{"formula": "CsNaMgS₂", "sg": "I4̄m2, No. 119", "case": "neutral S monovacancy (V(S)), S-rich growth conditions", "xc": "ML-HSE", "E_f [eV]": 4.58}
{"formula": "VZn₁₃", "sg": "C2/m, No. 12", "case": "neutral vanadium monovacancy (v(V)), V-rich growth conditions", "xc": "ML-r²SCAN", "E_f [eV]": 1.41}
{"formula": "La3Y3Si6Ru2", "sg": "P2", "case": "neutral Y vacancy, Y-rich", "xc": "ML-r²SCAN", "E_f [eV]": 3.46}
{"formula": "FeZn₁₉SnGe₁₉N₄₀", "sg": "P1, No. 1", "case": "neutral N monovacancy (V(N)), N-rich growth conditions", "xc": "ML-r²SCAN", "E_f [eV]": 1.56}
{"formula": "Ni₂CuFe₃", "sg": "P6₃/mmc, No. 194", "case": "neutral Fe monovacancy (V(Fe)), Fe-rich growth conditions", "xc": "ML-r²SCAN", "E_f [eV]": 1.44}
{"formula": "ZnSbSe₂", "sg": "Pnma, No. 62", "case": "neutral Se monovacancy (V(Se)), Se-rich growth conditions", "xc": "ML-r²SCAN", "E_f [eV]": 2.27}
{"formula": "Mn₇PdN₂", "sg": "P4/mmm, No. 123", "case": "neutral N monovacancy (V(N)), N-rich growth conditions", "xc": "ML-r²SCAN", "E_f [eV]": 1.67}
{"formula": "HgO", "sg": "P3m1", "case": "neutral O vacancy, O-rich", "xc": "ML-r²SCAN", "E_f [eV]": 1.04}
{"formula": "Ca2Pt2Si", "sg": "C2/c", "case": "neutral Ca vacancy, Ca-rich", "xc": "ML-r²SCAN", "E_f [eV]": 2.35}
{"formula": "LiB₂₄N₂₄", "sg": "P2/m, No. 10", "case": "neutral B monovacancy (V(B)), B-rich growth conditions", "xc": "ML-r²SCAN", "E_f [eV]": 2.55}
{"formula": "AlIrO4", "sg": "P21/c", "case": "neutral Ir vacancy, Ir-rich", "xc": "ML-r²SCAN", "E_f [eV]": 6.36}
{"formula": "Ca₄Al₂N", "sg": "I4₁/amd, No. 141", "case": "neutral N monovacancy (V(N)), N-rich growth conditions", "xc": "ML-r²SCAN", "E_f [eV]": 3.33}
{"formula": "Sc₃ZnGa₄Ge", "sg": "Pnma, No. 62", "case": "neutral Ga monovacancy (V(Ga)), Ga-rich growth conditions", "xc": "ML-r²SCAN", "E_f [eV]": 0.98}
{"formula": "manganese gallium nitride", "sg": "Pm3̄m, No. 221", "case": "neutral N monovacancy (V(N)), N-rich growth conditions", "xc": "ML-r²SCAN", "E_f [eV]": 1.53}
{"formula": "Tm₃Mg₃₅PN₃", "sg": "P4₂nm, No. 102", "case": "neutral Tm monovacancy (V(Tm)), Tm-rich growth conditions", "xc": "ML-r²SCAN", "E_f [eV]": 3.04}
{"formula": "ScNiGa₂", "sg": "Cmcm, No. 63", "case": "neutral Ga monovacancy (V(Ga)), Ga-rich growth conditions", "xc": "ML-r²SCAN", "E_f [eV]": 2.44}